Values estimated by a neural network for real and hypothetical materials:

Ga₂AlV₃O₁₂ in C2/m, absolute temperature 300 K by ML-r2SCAN+U → tunnelling percent of conductivity 16.0
TlNiCl3 in P63/mmc, at 300 K by ML-r2SCAN+U → tunnelling percent of conductivity 13.5
SrNbF₇ in P2₁/m, absolute temperature 300 K by ML-r2SCAN → tunnelling percent of conductivity 38.4
K2CsGaP2 in Ibam, at 300 K by ML-r2SCAN+rVV10 → tunnelling percent of conductivity 10.5
KLaTe4 in P4/nbm, at 300 K by ML-r2SCAN+rVV10 → tunnelling percent of conductivity 8.3
Y₂HfTl₂S₃O₅ in P1, absolute temperature 300 K by ML-r2SCAN → tunnelling percent of conductivity 18.3
RbNd₂CuSe₄ in Cmcm, absolute temperature 300 K by ML-r2SCAN → tunnelling percent of conductivity 8.0
RbBaPdTaO₆ in F4̄3m, absolute temperature 300 K by ML-r2SCAN → tunnelling percent of conductivity 5.1
Ba₂TeO₅ in C2/c, absolute temperature 300 K by ML-r2SCAN → tunnelling percent of conductivity 19.4
Cs₄ZnAs₂ in R3̄m, absolute temperature 300 K by ML-r2SCAN+rVV10 → tunnelling percent of conductivity 13.6
Ca3Fe2WO9 in P63mc, at 300 K by ML-r2SCAN+U → tunnelling percent of conductivity 32.3
RbYRuO₄ in P6₃mc, absolute temperature 300 K by ML-r2SCAN → tunnelling percent of conductivity 6.1
Hf₂PS₁₀ in P2₁2₁2, absolute temperature 300 K by ML-r2SCAN+rVV10 → tunnelling percent of conductivity 12.3
Ge₃As₄ in P4̄3m, absolute temperature 300 K by ML-r2SCAN → tunnelling percent of conductivity 1.1
Fe₂V₃O₈ in C2/m, absolute temperature 300 K by ML-r2SCAN+U → tunnelling percent of conductivity 6.4
BiAl2S2Se2 in Cccm, at 300 K by ML-r2SCAN+rVV10 → tunnelling percent of conductivity 3.6